PdSb<sub>32</sub>O<sub>47</sub> (P1) was studied in ML-DFT-r2SCAN, where its CBM effective mass equals 12.0 m0.
NaRb<sub>2</sub>InF<sub>6</sub> (Fm-3m) was studied in ML-DFT-r2SCAN, where its bulk modulus equals 43.3 GPa.
CaV<sub>2</sub>F<sub>6</sub> (P-31m) was studied in ML-r2SCAN+U and HSE06, where its static dielectric constant κ equals 5.17.
Within ML-r2SCAN+rVV10, the (151) surface of YIn3Ti2Se10 (C2/m) is found to have a surface formation energy of 0.43 J/m2.
Na2LiB5P2O14 (P21/m) was studied in ML-DFT-r2SCAN, where its CBM effective mass equals 0.64 m0.
Within ML-DFT-HSE06, Ir on Co's site in ZnCdCo2S4 (Cc) (remark: further charges may be stable) is found to have a (+/0) donor level above the valence band of 0.97 eV.
Within ML-DFT-r2SCAN, ordered BaZn<sub>2</sub>Sn<sub>1.5</sub>Si<sub>0.5</sub> (P-4m2) is found to have a ΔE<sub>f</sub> of -0.40 eV/atom.
Ga<sub>2</sub>Co<sub>5</sub>Cu<sub>6</sub>SnPd<sub>3</sub> (Pm) was studied in ML-DFT-r2SCAN, where its ω<sub>p</sub> equals 4.30 eV.
Pb (111)/IrO<sub>2</sub> (101) was studied in ML-r2SCAN+rVV10 (remark: this method failed a lab check), where its work of separation equals 1.61 J/m2.
Cu<sub>3</sub>Zn (114) (I4/mmm) was studied in ML-RPBE, where its N adsorption energy (RPBE) equals 1.32 eV.
Tc3Ti on amorphous HfO2 with 4.5 O/nm² between them was studied in ML-DFT-r2SCAN (remark: a learned potential made the glass; this method failed a lab check), where its effective work function equals 4.32 eV.
Within ML-DFT-r2SCAN, HfSiO<sub>4</sub> with a Ru<sub>3</sub>Mg metal gate, interfacial oxygen 7 nm⁻² (remark: a learned potential made the glass) is found to have an unrelaxed W<sub>sep</sub> of 2.24 J/m2.